Compound, Space group, Theory, Result
orthorhombic Fe2GeSi3, No. 59, ML-r²SCAN, direction-averaged coefficient of linear thermal expansion (CLTE) at 300 K 9 ppm/K
TaNbSi2N6, Pm, "ML-r2SCAN, quasi-harmonic to first order", mean linear thermal expansion coefficient at 300 K from r2SCAN 4 ppm/K
SrPtAs2O5, Cmc21, ML-r²SCAN, direction-averaged coefficient of linear thermal expansion (CLTE) at 300 K 11 ppm/K
tetragonal Hf2ZrNb, No. 123, "ML-r2SCAN, quasi-harmonic to first order", mean linear thermal expansion coefficient at 300 K from r2SCAN 7 ppm/K
ScSn7N8, Cm, ML-r²SCAN, direction-averaged coefficient of linear thermal expansion (CLTE) at 300 K 6 ppm/K
orthorhombic Mg4TiAl4Ga18Ru3, No. 46, "ML-r2SCAN, quasi-harmonic to first order", mean linear thermal expansion coefficient at 300 K from r2SCAN 14 ppm/K
Cs2GeW3O12, C2, "ML-r2SCAN, quasi-harmonic to first order", mean linear thermal expansion coefficient at 300 K from r2SCAN 9 ppm/K
orthorhombic Tl2Sr(SeO4)2, No. 38, "ML-r2SCAN, quasi-harmonic to first order", mean linear thermal expansion coefficient at 300 K from r2SCAN 19 ppm/K
orthorhombic Cs3VSe4, No. 62, "ML-r2SCAN+rVV10, quasi-harmonic to first order", mean linear thermal expansion coefficient at 300 K from r2SCAN 28 ppm/K
tetragonal Zn3Cu6Ge3Se8S4, No. 121, ML-r²SCAN, direction-averaged coefficient of linear thermal expansion (CLTE) at 300 K 10 ppm/K
monoclinic Na2US3, No. 12, "ML-r2SCAN, quasi-harmonic to first order", mean linear thermal expansion coefficient at 300 K from r2SCAN 20 ppm/K
orthorhombic V5Ba6, No. 65, "ML-r2SCAN, quasi-harmonic to first order", mean linear thermal expansion coefficient at 300 K from r2SCAN 18 ppm/K
monoclinic V2OS3, No. 6, ML-r²SCAN, direction-averaged coefficient of linear thermal expansion (CLTE) at 300 K 12 ppm/K
monoclinic MgZr2N3, No. 12, ML-r²SCAN, direction-averaged coefficient of linear thermal expansion (CLTE) at 300 K 8 ppm/K
trigonal S3SiC, No. 159, "ML-r2SCAN, quasi-harmonic to first order", mean linear thermal expansion coefficient at 300 K from r2SCAN 15 ppm/K
tetragonal Cu4GeO5, No. 84, "ML-r2SCAN, quasi-harmonic to first order", mean linear thermal expansion coefficient at 300 K from r2SCAN 6 ppm/K
Ga3AlN4, P3m1, "ML-r2SCAN, quasi-harmonic to first order", mean linear thermal expansion coefficient at 300 K from r2SCAN 3 ppm/K
monoclinic MnNi3, No. 11, "ML-r2SCAN, quasi-harmonic to first order", mean linear thermal expansion coefficient at 300 K from r2SCAN 12 ppm/K
Pd2Si, P-62m, "ML-r2SCAN, quasi-harmonic to first order", mean linear thermal expansion coefficient at 300 K from r2SCAN 13 ppm/K
monoclinic LiMg2SbP, No. 4, ML-r²SCAN, direction-averaged coefficient of linear thermal expansion (CLTE) at 300 K 15 ppm/K
PtTe4, R-3m, "ML-r2SCAN, quasi-harmonic to first order", mean linear thermal expansion coefficient at 300 K from r2SCAN 15 ppm/K
tetragonal Pt4V5, No. 139, "ML-r2SCAN, quasi-harmonic to first order", mean linear thermal expansion coefficient at 300 K from r2SCAN 10 ppm/K
trigonal LiLaH2O, No. 158, ML-r²SCAN, direction-averaged coefficient of linear thermal expansion (CLTE) at 300 K 15 ppm/K
triclinic Li2TaSiN9, No. 2, ML-r²SCAN, direction-averaged coefficient of linear thermal expansion (CLTE) at 300 K 22 ppm/K